Estimated by a model fitted to DFT

estimated HSE predicts that the Fe–Sn complex (Fe_Hf–Sn_Hf) in baddeleyite-type hafnium dioxide has a pairing energy for EF at the CBM (isolated defects minus complex) of -0.58 eV.